The numbers that follow are not calculations or measurements: all are machine-learned estimates of what the specified method would give. Some random noise has been added.

Checked the estimated HSE pair binding energy for neutral pair from neutral constituents (isolated defects minus complex) for the boron-carbon pair (B_Ge–C_Si) in zinc-blende Si0.5Ge0.5 (an ordered alloy) and got about -0.7 eV.
The table lists the estimated r²SCAN work of separation (relaxed, with the impurity staying on whichever surface gives the lower energy) for MoO2(100) (tugarinovite structure) coated with Ru(0001), with a sheet density of 9.7e14 F atoms per cm² at the boundary (remark: not checked against measurements) as 1.2 J/m^2.
Property: bulk-to-interface transfer energy (dopant energy at the best interface site minus that in the semiconductor); system: substitutional Bi on the Ge site at the interface between Au and Ge(111) (remark: an idealized interface); estimated r²SCAN value: -0.92 eV.
If estimated HSE is used for the Cu_C-P_C associate in cubic diamond (carbon), the resulting pair binding energy (neutral pair from neutral constituents, isolated defects minus complex) is about 3.34 eV.
Question: For an interface holding a sheet density of 7.0e14 N atoms per cm² between Au(111) and SrF2(111) (fluorite structure) (remark: not checked against measurements), what is the work of separation (relaxed separated slabs minus the joined interface, per unit area, with the impurity on its preferred side) in estimated r²SCAN? Answer: 0.02 J/m^2.
Estimated HSE binding energy E_b (positive = bound) for neutral defects for Au on Al's site next to interstitial Ag in theta-Al2O3 (C2/m): 4.46 eV.
Q: What is the estimated r²SCAN+rVV10 relaxed work of separation (impurity left on the energetically preferred surface) for the Cu(001)/HfO2(110) (polar orthorhombic hafnia structure) interface with F impurities at 8.2e14 cm⁻² (remark: this method failed a lab check: a work of adhesion's change between two substrates)? A: 1.66 J/m^2.
Note that the estimated r²SCAN segregation energy per atom (most stable interface position minus a position inside the semiconductor) for the alpha-FeSi2/Ge(001) heterointerface hosting substitutional Se on the Ge site (remark: an idealized interface) is about -2.5 eV.
The binding energy (positive if they attract) (between neutral defects) for the Ni_{Ge}-Cu_{Ge} complex in α-Ge, according to estimated HSE, is 0.2 eV.
Based on estimated r²SCAN, the relaxed separation work (lower of the values for leaving the impurity on the film or on the substrate) for Sb(0001) on TiSi(210) (FeB structure) with C at an areal density of 10.3 nm^-2 where the two meet (remark: not checked against measurements) is estimated at 0.2 J/m^2.
Question: For the Mo interstitial next to a Nb-on-Zn substitution in zinc-blende ZnS, what is the binding energy (neutral defects, positive = bound) in estimated HSE? Answer: 2.4 eV.
Density functional theory with estimated HSE puts the binding energy (positive if they attract) (between neutral defects) for a substitutional magnesium impurity at the silicon site neighboring a substitutional hydrogen impurity at the silicon site in zinc blende SiGe (ordered alloy structure) at 1.3 eV.
Evaluating the interstitial binding energy (relative to the existing neutral cluster and a distant neutral interstitial, positive if bound) for the Li interstitial trapped by the dopant-decorated vacancy InV in elemental silicon with estimated HSE gives 1.3 eV.
Using estimated r²SCAN, we find that the segregation energy per dopant atom for one Mo atom in an interstitial position at the junction of amorphous SrO and SiGe(001) (remark: an idealized interface; a learned potential made the glass) is -0.4 eV.
What does estimated HSE give for the binding energy (positive means attraction) for neutral defects of the La_Zn-Hᵢ associate in cubic zinc telluride? about 1.4 eV.
Estimated HSE neutral binding energy (referenced to the two isolated neutral defects, positive if pairing is favoured) for the first-neighbour pair formed by B occupying one Mo site and a single Be atom replacing Mo in ML MoS2: 1.49 eV.
